Calculated results with some random noise added

## bixbyite In2O3, Ti on the In sublattice with Ga occupying one In site as its nearest neighbour
approximate HSE06 results
binding energy (attraction positive) for Ga_In(+1) + Ti_In(+1) → Ga_In–Ti_In(+2): 0.2 eV

## beta-Si3N4, Ti_Si-H_i pair
approximate HSE06 results
pair binding energy (Ti_Si(-1) + H_i(-1) → Ti_Si–H_i(-2)): -0.55 eV

## 4H-SiC in P63mc, P_C-S_C complex
approximate HSE06 results
binding energy of the pair in charge state +3: -0.76 eV

## monoclinic HfO2 in P21/c, Mg on Hf's site next to Mg on Hf's site
approximate HSE06 results
remark: the host may rearrange around Mg_Hf–Mg_Hf(0)
binding energy of the neutral pair: 0.31 eV

## diamond cubic Si in Fd-3m, 1NN complex of substitutional Pt on the Si site with a vacancy on the Si sublattice
approximate HSE06 results
remark: the host may rearrange around v_Si(-2)
equilibrium binding energy at the conduction band's bottom: 4.38 eV

## β-Ga2O3, Hf_Ga-O_i complex
approximate HSE06 results
energy gain upon Hf_Ga(+1) + O_i(+1) → Hf_Ga–O_i(+2): -0.21 eV

## zinc-blende GaAs, substitutional Sn on the Ga sublattice beside substitutional As on the Ga sublattice
approximate HSE06 results
binding energy evaluated at the valence band's top: -0.64 eV

## α-Al2O3, C in place of one O atom beside substitutional C on the Al sublattice
approximate HSE06 results
remark: a level of C_Al–C_O may be missing
association energy for C_Al(+1) + C_O(+2) → C_Al–C_O(+3): 3.53 eV

## ZrSiO4 in I41/amd, fluorine atom occupying an oxygen site paired with lanthanum replacing a zirconium atom
approximate HSE06 results
binding energy in the neutral charge state: 6.48 eV

## α-quartz SiO2, Hf_Si-Na_i complex
approximate HSE06 results
charge-neutral pair binding energy: 1.02 eV

## w-AlN, Ge_Al-Si_Al pair
approximate HSE06 results
complex binding energy for total charge -2: 1.19 eV

## wurtzite GaN, Ca on the Ga site paired with S at a N site
approximate HSE06 results
charge-conserving binding energy for Ca_Ga(0) + S_N(+1) → Ca_Ga–S_N(+1): -0.05 eV